Estimated by a model fitted to DFT

| Compound | Functional | Remark | Ideal work of separation (W_sep) [J/m^2] |
|---|---|---|---|
| HfSe3(001) grown on CuAlS2(110) | ML-predicted r²SCAN+rVV10 | - | 0.4 |
| Fd-3m Si(110) on Pbca ZnSb(100) | ML-predicted r²SCAN+rVV10 | - | 1.5 |
| TiAlN2(001) [rock salt (100)] grown on NaBr(110) | ML-predicted r²SCAN+rVV10 | this method failed a lab check: work of separation | 0.6 |
| F-43m AlSb(111)B on R-3m Ca2AsI(0001) | ML-predicted r²SCAN+rVV10 | - | 0.2 |
| VP(10-10) grown on BaMoO3(100) | ML-predicted r²SCAN+rVV10 | - | 1.6 |
| tetragonal YSi2(001) grown on HfTe3(001) | ML-predicted r²SCAN+rVV10 | - | 0.6 |
| FePt(100) grown on Ti2AlN(0001) | ML-predicted r²SCAN+rVV10 | - | 5 |
| In(001) grown on Ni3Sn4(20-1) | ML-predicted r²SCAN+rVV10 | - | 1.8 |